At the ML-r²SCAN+rVV10 with HSE06 band edges level, tetragonal LaOF (100) with a trigonal Sm2O2S (01-11) overlayer (remark: 4f levels left out) shows a valence band discontinuity ΔE_v (positive if higher in Sm2O2S) of 1.33 eV. According to ML-r²SCAN+rVV10, rhombohedral CaCO3 (21-34) with a rhombohedral La2GeI2 (0001) overlayer (remark: this method failed a lab check) has a work of separation per unit area of 0.21 J m-2. According to ML-r2SCAN meta-GGA, VNi3 on BeTe(001) has an interfacial energy σ of 1.37 J m-2. At the ML-r²SCAN+rVV10 level, Fm-3m NaI(110) on Fd-3m HfW2(110) (remark: this method failed a lab check) shows a work of separation per unit area of 1.19 J m-2. According to ML-r2SCAN meta-GGA, LiScHfO4 in Imma has an average LTC at 300 K excluding isotope scattering, from r2SCAN Boltzmann transport calculations of 8.7 W/(m·K). According to ML-HSE06 + spin-orbit coupling, the interface of In0.4375Ga0.5625As0.9375Sb0.0625 with Al0.1875In0.8125P, coherently strained to (110)-oriented InP (remark: this method failed a lab check) has a conduction band discontinuity ΔE_c (positive if higher in In0.8125Al0.1875P) of 0.47 eV. At the ML-r2SCAN meta-GGA level, the interchange of one Zn atom and one Ga atom in HfTiZnGa in I-4m2, #119 (charge: 0) shows a site-exchange energy for two neighboring atoms of 0.15 eV. According to ML-r2SCAN meta-GGA, MnFe2Co4Ge in Fmmm has a Drude plasma frequency of 4.77 eV. According to ML-r2SCAN meta-GGA, crystalline Ta3TiN4 on amorphous Al2O3 (remark: a learned potential made the glass; this method failed a lab check) has a gate electrode EWF of 5.08 eV. According to ML-r²SCAN+rVV10 with HSE06 band edges, orthorhombic SrSn (111)/trirutile MgSb2O6 (100) (remark: this method failed a lab check) has a Schottky barrier height for electrons of -0.25 eV. At the ML-r²SCAN+rVV10 with HSE06 band edges level, Fm-3m PbTe(111) on P-3m1 Pd3P2S8(0001) shows a valence band discontinuity ΔE_v (positive if higher in PbTe) of 2.29 eV. At the ML-r2SCAN meta-GGA level, BaAg2BiGa in Imm2, #44 shows a bulk elastic modulus of 49.4 GPa. According to ML-r²SCAN+U, NdLuO3 in P6_3cm, #185 (remark: without LO-TO splitting) has a highest Γ-point phonon frequency of 628 1/cm. At the ML-r²SCAN+rVV10 level, the Ir (100)/1L ZrS2 junction shows a rigid work of separation of 2.34 J m-2. At the ML-r2SCAN meta-GGA level, Ca8Mg2Ga in C2/m, #12 shows a Drude plasma frequency of 2.45 eV. According to ML-r²SCAN+rVV10, a (0001)-oriented surface of Rb8OBr3Cl3 in R-3m, #166 (from the bulk band edges) has an ionization potential of 3.57 eV.